Crystal  Space group  System  Functional  Result
monoclinic lutetium tantalate  P2/c  V$_\text{Lu}$ migration, ion charge: 3, path: the easiest  ML-r2SCAN on a learned potential's paths  barrier height for migration 2.62 eV
monoclinic vanadium dioxyfluoride  P2/c  -  ML-r2SCAN+rVV10  predicted band gap E$_g$ 2.16 eV